formula & space group & theory & phonon-limited resistivity at 300 K [μΩ cm] \\
\hline
Hf3Be2C4 & P-3 & ML-r2SCAN meta-GGA & 20.0 \\
Fe4CuNi2Rh & #123 & ML-DFT (PBEsol) & 4.8 \\
Pd3CuSi4 & #6 & ML-r2SCAN meta-GGA & 17.1 \\
Y3CuO & Cmcm & ML-r2SCAN meta-GGA & 118 \\
La2ScAl & #11 & ML-r2SCAN meta-GGA & 143 \\
Ce4Hf6Cu4Si3Pt3 & #166 & ML-r2SCAN meta-GGA & 125 \\
Ti3Cu4In & P4/mmm & ML-r2SCAN meta-GGA & 38.8 \\
YSc & #221 & ML-r2SCAN meta-GGA & 62 \\
Hf3TaNb & #161 & ML-DFT (PBEsol) & 98 \\
Cr2Rh2N & #166 & ML-r2SCAN meta-GGA & 28.2 \\
VOs3BeB7 & #186 & ML-r2SCAN meta-GGA & 16.1 \\
TiSi & #62 & ML-PBEsol+SOC & 21.5 \\
Al2H & #21 & ML-r2SCAN meta-GGA & 7.2 \\
Ca6TiV3N12 & #6 & ML-r2SCAN meta-GGA & 105 \\
Ba12Al4In3Ga2Si6As & #44 & ML-r2SCAN meta-GGA & 134 \\
SrCa2GeO & #123 & ML-DFT (PBEsol) & 42.9 \\